According to ML-DFT-r2SCAN, a (134̄4) slab of CsAlS₂ in No. 148 (from the bulk band edges) has an E_vac − E_VBM of 5.36 eV.
According to ML-DFT-HSE06, a (001) slab of Ag₂SrSnS₂Se₂ in No. 5 (from the bulk band edges) has an E_vac − E_VBM of 4.93 eV.
According to ML-r2SCAN+rVV10, a (101̄1) slab of ZnInPTe in No. 160 (from the bulk band edges) has an E_vac − E_VBM of 5.24 eV.
According to ML-DFT-r2SCAN, a (012) slab of Tl₂U₂O₇ in No. 74 (from the bulk band edges) has an E_vac − E_VBM of 5.90 eV.
At the ML-DFT-HSE06 level, the (010) surface of Rb3Tl3FeP13 in P-1 (from the bulk band edges) shows an E_vac − E_VBM of 3.94 eV.
At the ML-DFT-r2SCAN level, a (0001) slab of RaGe₇P₁₂ in No. 148 (from the bulk band edges) shows an E_vac − E_VBM of 4.24 eV.
According to ML-DFT-HSE06, a (100) slab of FrIn₂P₂ in No. 11 (from the bulk band edges) has an E_vac − E_VBM of 2.97 eV.
At the ML-DFT-r2SCAN level, a (111̄) slab of Ba₃Nb₆Ge₃CO₂₆ in No. 1 (from the bulk band edges) shows an E_vac − E_VBM of 7.31 eV.
According to ML-r2SCAN+U, the (100) surface of Dy2CuB8O16 in P21/c (from the bulk band edges) (remark: 4f levels left out) has an E_vac − E_VBM of 7.24 eV.
At the ML-DFT-HSE06 level, a (0001) slab of Ba₃IrO₆ in No. 194 (from the bulk band edges) shows an E_vac − E_VBM of 3.83 eV.
At the ML-DFT-r2SCAN level, a (100) slab of TbSn₂B₃O₈ in No. 12 (from the bulk band edges) (remark: 4f levels left out) shows an E_vac − E_VBM of 5.69 eV.
According to ML-r2SCAN+rVV10, a (010) slab of HgZnS₂ in No. 26 (from the bulk band edges) has an E_vac − E_VBM of 5.97 eV.
At the ML-r2SCAN+rVV10 level, a (101̄) slab of Sb₄Te₃S₃ in No. 11 (from the bulk band edges) shows an E_vac − E_VBM of 5.06 eV.
At the ML-DFT-r2SCAN level, a (011) slab of CsCrZrS₄ in No. 74 (from the bulk band edges) shows an E_vac − E_VBM of 3.79 eV.
At the ML-DFT-r2SCAN level, a (100) slab of IrSiAsP in No. 4 (from the bulk band edges) shows an E_vac − E_VBM of 5.30 eV.
According to ML-DFT-HSE06, a (101) slab of La₂(HPO₃)₃ in No. 62 (from the bulk band edges) has an E_vac − E_VBM of 7.90 eV.
At the ML-DFT-HSE06 level, a (102) slab of Zn₂OTe in No. 122 (from the bulk band edges) shows an E_vac − E_VBM of 5.62 eV.
According to ML-DFT-r2SCAN, the (02-21) surface of Y5C3P in R3 (from the bulk band edges) has an E_vac − E_VBM of 3.04 eV.
According to ML-DFT-HSE06, a (100) slab of Y₃AlO₆ in No. 58 (from the bulk band edges) has an E_vac − E_VBM of 6.61 eV.
According to ML-DFT-HSE06, a (001) slab of LiYBr₄ in No. 88 (from the bulk band edges) has an E_vac − E_VBM of 8.18 eV.
According to ML-r2SCAN+U, the (101) surface of K2CaF4 in I4/mmm (from the bulk band edges) has an E_vac − E_VBM of 6.95 eV.
At the ML-DFT-r2SCAN level, a (001) slab of ZnGeAs₂ in No. 122 (from the bulk band edges) shows an E_vac − E_VBM of 5.09 eV.
At the ML-DFT-HSE06 level, the (011) surface of In2TiCl4 in Pbam (from the bulk band edges) shows an E_vac − E_VBM of 4.96 eV.
According to ML-r2SCAN+rVV10, a (110) slab of Ag₂GeTe₃ in No. 36 (from the bulk band edges) has an E_vac − E_VBM of 5.06 eV.
According to ML-DFT-HSE06, a (010) slab of Cs₂Ge₂S₅ in No. 15 (from the bulk band edges) has an E_vac − E_VBM of 5.80 eV.
At the ML-r2SCAN+U level, a (0001) slab of MgGeSe₃ in No. 148 (from the bulk band edges) shows an E_vac − E_VBM of 6.41 eV.
According to ML-DFT-HSE06, a (001) slab of BiTe₂ in No. 4 (from the bulk band edges) has an E_vac − E_VBM of 4.86 eV.
At the ML-DFT-HSE06 level, a (100) slab of cubic pyrochlore Sc₂Ge₂O₇ (from the bulk band edges) shows an E_vac − E_VBM of 8.22 eV.
According to ML-DFT-r2SCAN, a (110) slab of double perovskite Sr₂GaTaO₆ in No. 225 (from the bulk band edges) has an E_vac − E_VBM of 6.91 eV.
According to ML-r2SCAN+rVV10, a (112̄0) slab of Rh₃Au₂S₅Cl₅ in No. 156 (from the bulk band edges) has an E_vac − E_VBM of 6.20 eV.
At the ML-DFT-HSE06 level, a (001) slab of Zn₄Cd₂Ag₂SnS₉ in No. 122 (from the bulk band edges) shows an E_vac − E_VBM of 6.02 eV.
At the ML-DFT-HSE06 level, a (100) slab of Ba₁₅MgH₅N₉ in No. 15 (from the bulk band edges) shows an E_vac − E_VBM of 2.41 eV.